Estimated by a model fitted to DFT

With ML-estimated HSE06, we obtain for W replacing an Al atom beside N on the O site in alpha-Al2O3 [R-3c] a binding energy (positive if they attract) (N_O(-1) + W_Al(0) → N_O–W_Al(-1)) of 0.55 eV.
Calculations on N at a site normally held by O and an extra Cu atom between lattice sites on neighbouring sites in monoclinic Ga2O3 with surrogate HSE06 yield a pair binding energy at total charge +1 of 0.75 eV.
With ML-estimated HSE06, we obtain for Be replacing a Ga atom paired with Sn replacing an In atom in crystalline InGaZnO4, with Ga and Zn ordered in rows an association energy for Be_Ga(0) + Sn_In(+1) → Be_Ga–Sn_In(+1) of 0 eV.
Calculations on Li on Ga's site next to Sc on Ga's site in In0.5Ga0.5As, with In and Ga in alternate (001) planes (the real alloy is mostly random) with estimated HSE06 yield a binding energy of the 0 complex of 0.05 eV.
Calculations on sodium substituting for tungsten paired with the selenium vacancy in 2H-WSe2 with ML-HSE06 yield a binding energy of the pair in charge state -1 of 1.59 eV.
With ML-estimated HSE06, we obtain for Sc on the Zr sublattice paired with the O_Zr substitutional defect at nearest-neighbour distance in monoclinic ZrO2 [P21/c] a binding energy associated with O_Zr(-4) + Sc_Zr(-1) → O_Zr–Sc_Zr(-5) of -0.34 eV.
Calculations on the Nb_Zn-V_O complex in wurtzite ZnO with ML-HSE06 yield a binding energy with the Fermi level at the valence band's top of -2.34 eV.
Calculations on interstitial C next to interstitial Fe in wurtzite GaN [P63mc] with ML-estimated HSE06 yield a pair binding energy for a Fermi level at the conduction band's bottom of 1.45 eV.
With estimated HSE06, we obtain for a complex of P at a site normally held by Ga and N on the As sublattice at nearest-neighbour separation in zinc-blende GaAs a binding energy (positive if they attract) (N_As(0) + P_Ga(+1) → N_As–P_Ga(+1)) of 0.3 eV.
With estimated HSE06, we obtain for a complex of a Si atom occupying a La site and substitutional Si on the La sublattice in hexagonal La2O3 an association energy for Si_La(-1) + Si_La(-1) → Si_La–Si_La(-2) of 0.65 eV.
With estimated HSE06, we obtain for N on the Si site paired with a Co interstitial in silicon a binding energy (positive if they attract) (N_Si(-1) + Co_i(+1) → N_Si–Co_i(0)) of 1.57 eV.
With surrogate HSE06, we obtain for a complex of an Al atom occupying a Sn site and Hf in place of one Sn atom in α-SnO [P4/nmm] a pair binding energy at total charge -1 of 0.06 eV.
With ML-estimated HSE06, we obtain for Zn occupying one Zr site next to a vacancy left by a missing Zr atom in zircon, ZrSiO4 a binding energy of the complex formed via Zn_Zr(-2) + v_Zr(-4) → Zn_Zr–v_Zr(-6) of -1.84 eV.
Calculations on C on Si's site next to Cl on C's site in 3C-SiC with surrogate HSE06 yield a complex binding energy for total charge +1 of 2.39 eV.
With ML-estimated HSE06, we obtain for the Hf_Mg-Re_Mg complex in rock-salt MgO a charge-neutral pair binding energy of 1.17 eV.
Calculations on the 1NN complex of Si at a site normally held by Hf with the C interstitial in monoclinic HfO2 with ML-estimated HSE06 yield an energy released by the reaction Si_Hf(0) + C_i(0) → Si_Hf–C_i(0) of 2.19 eV.
Calculations on substitutional Zr on the Si site directly beside substitutional N on the O site in orthorhombic Si2N2O with estimated HSE06 yield a neutral-state association energy of -0.1 eV.
Calculations on one Be atom in an interstitial position paired with an extra H atom between lattice sites at nearest-neighbour distance in zinc-blende ZnTe with surrogate HSE06 yield a binding energy (positive if they attract) (Be_i(+2) + H_i(+1) → Be_i–H_i(+3)) of -0.5 eV.
Calculations on the Ga_B-Na_i pair in cubic BN with estimated HSE06 yield a complex binding energy for total charge +1 of 0.22 eV.
With ML-predicted HSE06, we obtain for a nearest-neighbor pair of a V_P vacancy and Nb substituting for In in zinc-blende InP a neutral-state association energy of 1.05 eV.
With estimated HSE06, we obtain for Si at a site normally held by S next to substitutional Cu on the Zn site in zinc-blende ZnS a binding energy when E_F lies at mid-gap of 0.49 eV.
With surrogate HSE06, we obtain for the nearest-neighbour configuration of Al at a site normally held by Hf and O substituting for Hf in HfSiO4 [I41/amd] a pair binding energy (Al_Hf(-1) + O_Hf(-4) → Al_Hf–O_Hf(-5)) of -0.58 eV.
With ML-estimated HSE06, we obtain for a N_i interstitial beside substitutional Mo on the Sc sublattice in bixbyite Sc2O3 a complex binding energy, Mo_Sc(0) + N_i(-3) → Mo_Sc–N_i(-3) of 0.99 eV.
With ML-predicted HSE06, we obtain for O substituting for As and an interstitial Ni atom side by side in zinc-blende AlAs a complex binding energy for total charge -1 of 0.71 eV.
With estimated HSE06, we obtain for N occupying one O site paired with the Nb-on-In substitution at nearest-neighbour distance in bixbyite In2O3 a binding energy (positive if they attract) (N_O(+1) + Nb_In(+2) → N_O–Nb_In(+3)) of -0.15 eV.
With estimated HSE06, we obtain for the 1NN complex of a single P atom replacing O with the Sc_Ti substitutional defect in tetragonal SrTiO3 a defect-pair binding energy for P_O(-1) + Sc_Ti(-1) → P_O–Sc_Ti(-2) of -0.28 eV.
Calculations on the nearest-neighbour configuration of Co at an interstitial site and an interstitial Cl atom in 2H-AlN with surrogate HSE06 yield an energy lowering upon pairing, Cl_i(0) + Co_i(+1) → Cl_i–Co_i(+1) of 0.68 eV.
Calculations on Ag on Ge's site next to P on Si's site in zinc-blende SiGe (an ordered alloy) with ML-predicted HSE06 yield an association energy for Ag_Ge(-1) + P_Si(+1) → Ag_Ge–P_Si(0) of 0.99 eV.
With ML-predicted HSE06, we obtain for S on P's site next to interstitial C in zinc-blende GaP [F-43m] a defect-pair binding energy for S_P(+1) + C_i(0) → S_P–C_i(+1) of 0.29 eV.
Calculations on Ba substituting for Ca paired with an O interstitial in fluorite CaF2 with ML-HSE06 yield a binding energy evaluated at the conduction band's bottom of 0.52 eV.
With surrogate HSE06, we obtain for In on Hf's site next to Zn on Zr's site in HfZrO4 [Pc] (an ordered alloy) a binding energy (positive if they attract) (In_Hf(0) + Zn_Zr(+1) → In_Hf–Zn_Zr(+1)) of 0.75 eV.
With ML-predicted HSE06, we obtain for the nearest-neighbour configuration of a vacancy on the Si sublattice and an extra Cu atom between lattice sites in α-quartz SiO2 a fixed-charge binding energy for v_Si(-3) + Cu_i(+1) → v_Si–Cu_i(-2) of 5.61 eV.